Machine-learning estimates (not simulated directly)

ML-r2SCAN+rVV10 run on TaC2H6TeCl5 [Cmc21, #36] finished: energy separation between the two lowest conduction bands = 0.00 eV
ML-r2SCAN+rVV10 run on SnLi2Rb2Te4 [Fmm2, #42] finished: energy separation between the two lowest conduction bands = 1.96 eV
ML-r2SCAN+rVV10 run on NaRb5H6 [C2/m, #12] finished: energy separation between the two lowest conduction bands = 0.62 eV
ML-r2SCAN+rVV10 run on CdAlSbS [R3m] finished: energy separation between the two lowest conduction bands = 1.75 eV